{"formula": "a-ZrO₂ with a Hf₃Au overlayer", "xc": "ML-r2SCAN", "remark": "a learned potential made the glass", "W_sep (unrelaxed) [J/m^2]": 4.0}
{"formula": "monoclinic AgSiO₅As", "sg": "C2/c", "case": "silicon-on-arsenic antisite (Si_As)", "xc": "ML-HSE06", "remark": "further charges may be stable", "(0/-1) charge transition level above the VBM [eV]": 0.7}
{"formula": "ErGa₂ on top of diamond(111)", "xc": "ML-r2SCAN", "areal energy density of the interface [J/m^2]": 3.1}
{"formula": "orthorhombic HgMg₂S₃", "sg": "Fdd2", "case": "nickel substituting for magnesium (Ni_Mg)", "xc": "ML-r2SCAN with HSE06 band edges", "remark": "further charges may be stable", "(+1/0) charge transition level above the VBM [eV]": 0.6}
{"formula": "FeCo(110) (Pm3̄m)/SrGa₂Te₄(010) (Cccm) interface", "xc": "ML-r2SCAN+rVV10 with HSE06 band edges", "remark": "this method failed a lab check", "Φ_Bn [eV]": -0.2}
{"formula": "orthorhombic K₂ZrAs₂PdSe₇", "sg": "Aea2", "case": "temperature: 300", "xc": "ML-r2SCAN+rVV10", "average LTC at 300 K excluding isotope scattering, from r2SCAN Boltzmann transport calculations [W m-1 K-1]": 0.4}
{"formula": "Rh solute in hcp Co at 600 K", "xc": "ML-r2SCAN", "Gibbs energy of GB segregation [eV]": -0.2}
{"formula": "trigonal Au₃CsS₂", "sg": "P3̄m1", "case": "(011̄3) surface plane, from the bulk band edges", "xc": "ML-r2SCAN+rVV10", "valence band maximum below the vacuum level [eV]": 5.0}
{"formula": "Hf(0001) coating on LiTaO₃(101̄0) (lithium niobate structure)", "xc": "ML-r2SCAN+rVV10 with HSE06 band edges", "Φ_Bn [eV]": 0.7}
{"formula": "Al3Zn on amorphous Al2O3", "xc": "ML-r2SCAN", "remark": "a learned potential made the glass; this method failed a lab check", "EWF [eV]": 3.6}
{"formula": "Mg3CoO4", "sg": "Pmn21", "case": "Co on Mg's site, in the growth that favours it most", "xc": "ML-r2SCAN with HSE06 band edges", "remark": "further charges may be stable", "formation energy for E_F in the middle of the band gap [eV]": 0.2}
{"formula": "Ir3Ti on amorphous HfO2", "xc": "ML-r2SCAN", "remark": "a learned potential made the glass", "W_sep (unrelaxed) [J/m^2]": 2.6}
{"formula": "a-HfO₂ with a Cu₃Bi overlayer", "xc": "ML-r2SCAN", "remark": "a learned potential made the glass", "W_sep (unrelaxed) [J/m^2]": 0.4}
{"formula": "tetragonal MnVHf₄", "sg": "P4/mmm", "case": "neutral manganese vacancy (Vac_Mn), under manganese-rich conditions", "xc": "ML-r2SCAN+rVV10", "E_f [eV]": 1.7}
{"formula": "a-HfO₂ with a Zr₃Co overlayer", "xc": "ML-r2SCAN", "remark": "a learned potential made the glass; this method failed a lab check", "EWF [eV]": 3.5}
{"formula": "Re(0001)/single-layer WSi₂N₄ junction", "xc": "ML-r2SCAN+rVV10 with HSE06 band edges", "remark": "this method failed a lab check", "Φ_Bn [eV]": 0.9}
{"formula": "Ba3MnAlFeGe4O15", "sg": "P-1", "xc": "ML-r2SCAN+U", "electron band mass [m_0]": 9}
{"formula": "monoclinic ZnN₆", "sg": "P2₁/m", "case": "(0 1 0) surface plane, from the bulk band edges", "xc": "ML-r2SCAN", "valence band maximum below the vacuum level [eV]": 7.1}
{"formula": "triclinic Rb₂(C₆HO₄Br₂)₂(C₆H₂O₄Br₂)·6H₂O", "sg": "P1̄", "xc": "ML-r2SCAN+rVV10", "electron band mass [m_0]": 5}
{"formula": "Zn₀.₆₂₅Hg₀.₃₇₅S/Cd₀.₁₈₇₅Mg₀.₈₁₂₅S₀.₉₃₇₅Te₀.₀₆₂₅ on InP(001)", "xc": "ML-HSE06 with spin–orbit coupling", "remark": "this method failed a lab check", "barrier height for electrons going from Hg₀.₃₇₅Zn₀.₆₂₅S to Cd₀.₁₈₇₅Mg₀.₈₁₂₅S₀.₉₃₇₅Te₀.₀₆₂₅ [eV]": 1.1}
{"formula": "bilayer TaSi₂ (space group 160)", "xc": "ML-r2SCAN+rVV10", "remark": "this method failed a lab check", "work of separation [J/m^2]": 0.39}
{"formula": "Hf₃Ge₂(110) (P4/mbm) on a MoO₂(101) (P4₂/mnm) substrate", "xc": "ML-r2SCAN+rVV10", "remark": "this method failed a lab check", "work of separation [J/m^2]": 3.8}
{"formula": "tetragonal Sr₄CrSi₄Ir₃Rh₄", "sg": "I4mm", "xc": "ML-r2SCAN", "intraband plasma frequency [eV]": 2.5}
{"formula": "triclinic NbTaNa₂O₄", "sg": "P1̄", "xc": "ML-r2SCAN", "estimated band gap E_g [eV]": 1.3}
{"formula": "cubic NaTh", "sg": "Fm3̄m", "xc": "ML-LDA", "formation enthalpy [eV per atom]": 0.2}
{"formula": "rhombohedral Ga₃PdLi₃O₈", "sg": "R3̄m", "xc": "ML-r2SCAN, with HSE06's ε∞", "static dielectric constant κ": 14}
{"formula": "orthorhombic NpUCsO₆", "sg": "Imma", "case": "(0 1 1) surface plane, from the bulk band edges", "xc": "ML-HSE06", "valence band maximum below the vacuum level [eV]": 5.8}
{"formula": "RaTaSe3", "sg": "P63/mmc", "xc": "ML-r2SCAN+rVV10", "estimated band gap E_g [eV]": 0.0}
{"formula": "hexagonal LaK₃Te₂O₉", "sg": "P6₃/mmc", "xc": "ML-r2SCAN", "electron band mass [m_0]": 0.6}
{"formula": "AgNbO₃/Sr₀.₅Pb₀.₅Hf₀.₅Ge₀.₅O₃ on NaNbO₃(001)", "xc": "an ML model of a dielectric-dependent hybrid with spin–orbit coupling", "remark": "this method failed a lab check", "barrier height for holes going from AgNbO₃ to Sr₀.₅Pb₀.₅Hf₀.₅Ge₀.₅O₃ [eV]": 0.1}
{"formula": "Ir(001) on Li2O(110) (antifluorite structure)", "xc": "ML-r2SCAN+rVV10", "remark": "this method failed a lab check", "work of separation [J/m^2]": 1.7}
{"formula": "triclinic C₁₃H₁₈N₂O₂W", "sg": "P1̄", "xc": "ML-r2SCAN+rVV10", "hole effective mass m_p* [m_0]": 13}